Predictions of a model fitted to DFT for known or invented materials:

[ML-r2SCAN+rVV10] Re(0001) on W2C(111) (ζ-Fe2N structure): vertical distance across the interface = 1.66 Å
[ML-r2SCAN+rVV10] Ag(001) on Li3PO4(110) (lithiophosphate structure): vertical distance across the interface = 2.42 Å